Calculated results with some random noise added

Task: estimate the approximate HSE06 result for O on C's site next to a vacancy of Si in 3C-SiC (remark: v_Si can rearrange into a lower defect).
Answer: fixed-charge binding energy (q = -1) 3.98 eV